Machine-learning estimates, not calculations

At the ML-r²SCAN+rVV10 level, P63mc InN(11-20) on Pmc21 AlInN2(010) [wurtzite (10-10)] shows an ideal work of separation (W_sep) of 1.6 J/m².

At the ML-r²SCAN+rVV10 level, R-3m Pt3Te4(0001) on I4/mcm Hf2Si(101) shows an ideal work of separation (W_sep) of 1.66 J/m².

At the ML-r²SCAN+rVV10 level, L10 MnPt(101) grown on orthorhombic BaPdS2(110) (remark: this method failed a lab check: work of separation) shows an ideal work of separation (W_sep) of 1.46 J/m².

According to ML-r²SCAN+rVV10, Fm-3m HfN(100) on I4/mmm In(001) has an ideal work of separation (W_sep) of 1.39 J/m².

According to ML-r²SCAN+rVV10, trigonal SiO2(10-11) grown on cubic Ag2O(100) has an ideal work of separation (W_sep) of 1.91 J/m².

According to ML-r²SCAN+rVV10, hexagonal perovskite Ba5Nb4O15(0001) grown on cubic Rb2Se(111) has an ideal work of separation (W_sep) of 0.9 J/m².

According to ML-r²SCAN+rVV10, B2 YAg(110) grown on cubic NiAl(111) has an ideal work of separation (W_sep) of 3.18 J/m².

According to ML-r²SCAN+rVV10, hexagonal MoSe2(0001) grown on InSe(0001) [P-6m2] has an ideal work of separation (W_sep) of 0.25 J/m².

According to ML-r²SCAN+rVV10, Fm-3m Ag(100) on I4/mcm SrS2(112) (remark: this method failed a lab check: work of separation) has an ideal work of separation (W_sep) of 0.94 J/m².

At the ML-r²SCAN+rVV10 level, P63/mmc Cr2AlC(10-10) on I-42d CuInSe2(101) (remark: this method failed a lab check: work of separation) shows an ideal work of separation (W_sep) of 1.29 J/m².

At the ML-r²SCAN+rVV10 level, Hf(0001) on Al2O3(0001) (corundum structure) (remark: this method failed a lab check: a work of adhesion's change between two substrates) shows a separation work of 1.85 J/m².

At the ML-r²SCAN+rVV10 level, orthorhombic SrSnO3(010) grown on cubic ZnSe(100) shows an ideal work of separation (W_sep) of 1.2 J/m².

At the ML-r²SCAN+rVV10 level, Fe(110) in contact with FeB-type TiSi(110) (remark: this method has passed no lab check, and failed one on pairs that react) shows a separation work of 3.53 J/m².

At the ML-r²SCAN+rVV10 level, Pd(001) in contact with pseudobrookite-type Ta3N5(011) (remark: this method failed its lab check) shows a separation work of 2.1 J/m².

At the ML-r²SCAN+rVV10 level, cubic Ir(110) grown on cubic TiW(110) [bcc (110)] shows an ideal work of separation (W_sep) of 6.18 J/m².

According to ML-r²SCAN+rVV10, rock-salt NdS(100) grown on tetragonal Sn(101) has an ideal work of separation (W_sep) of 1.08 J/m².

At the ML-r²SCAN+rVV10 level, Pm-3m MgAu(111) on Pnnm CaCl2(110) (remark: this method failed a lab check: work of separation) shows an ideal work of separation (W_sep) of 0.36 J/m².

At the ML-r²SCAN+rVV10 level, cubic CoAl(110) grown on cubic ZrMo2(110) shows an ideal work of separation (W_sep) of 4.21 J/m².

At the ML-r²SCAN+rVV10 level, Ga(010) in contact with fluorite-type CaF2(110) (remark: this method failed a lab check: a work of adhesion's change between two substrates) shows a separation work of 0.38 J/m².

According to ML-r²SCAN+rVV10, Pbam Ru5Si3(110) on Pnma LaInO3(100) (remark: this method failed a lab check: work of separation) has an ideal work of separation (W_sep) of 2.24 J/m².

At the ML-r²SCAN+rVV10 level, Fddd TiSi2(010) on P6/mmm ZrB2(10-11) shows an ideal work of separation (W_sep) of 2.89 J/m².

At the ML-r²SCAN+rVV10 level, orthorhombic PtGe2(110) grown on orthorhombic perovskite NaMgF3(010) (remark: this method failed a lab check: work of separation) shows an ideal work of separation (W_sep) of 0.28 J/m².

At the ML-r²SCAN+rVV10 level, orthorhombic Co2Si(100) grown on cubic NaF(100) (remark: this method failed a lab check: work of separation) shows an ideal work of separation (W_sep) of 0.93 J/m².

At the ML-r²SCAN+rVV10 level, cubic Fe(111) grown on L12 Ni3Si(110) shows an ideal work of separation (W_sep) of 5.21 J/m².

At the ML-r²SCAN+rVV10 level, Mo(110) in contact with SiC(110) (zinc blende type) (remark: this method failed its lab check) shows a separation work of 4.04 J/m².

According to ML-r²SCAN+rVV10, tetragonal CdZnTe2(112) [zincblende (110)] grown on spinel ZnRh2O4(110) has an ideal work of separation (W_sep) of 1.58 J/m².

According to ML-r²SCAN+rVV10, hexagonal Hf2S(0001) grown on cubic CuI(100) (remark: this method failed a lab check: work of separation) has an ideal work of separation (W_sep) of 2.09 J/m².

According to ML-r²SCAN+rVV10, tetragonal ZrSiS(001) grown on C15 YNi2(111) has an ideal work of separation (W_sep) of 2.19 J/m².

According to ML-r²SCAN+rVV10, trigonal Sb2Te(0001) grown on cubic PbSe(111) (remark: this method failed a lab check: work of separation) has an ideal work of separation (W_sep) of 0.38 J/m².

According to ML-r²SCAN+rVV10, fcc Cu(100) grown on cubic LaN(100) (remark: this method failed a lab check: work of separation) has an ideal work of separation (W_sep) of 1.7 J/m².

At the ML-r²SCAN+rVV10 level, tetragonal TiAl3(101) grown on orthorhombic ThS2(011) (remark: this method failed a lab check: work of separation) shows an ideal work of separation (W_sep) of 1.7 J/m².

At the ML-r²SCAN+rVV10 level, tetragonal TiGa3(112) grown on cubic CeO2(110) (remark: this method failed a lab check: work of separation) shows an ideal work of separation (W_sep) of 1.63 J/m².